Estimated by a model fitted to DFT

Ta(110) (Im-3m)/Ba₂PCl(10-14) (R-3m) stack by ML-predicted r2SCAN+rVV10 (remark: this method failed a lab check: work of separation) → work of separation W_sep 1.44 J/m²